Approximate values from a learned model for known or invented materials (not first-principles results).

ML-r2SCAN with hybrid band edges run on GeO2 in contact with monolayer MoS2 (remark: a learned potential made the glass; this method failed a lab check) finished: electron barrier = 0.81 eV